# Machine-learning estimates for possibly hypothetical materials (not simulated directly)

- Sr3PtCu (P21/m): ML-DFT (r2SCAN) magnetisation 0.02 T
- MgMn2CoAs4O14 (P21/c): ML-r²SCAN+U magnetisation 0.00 T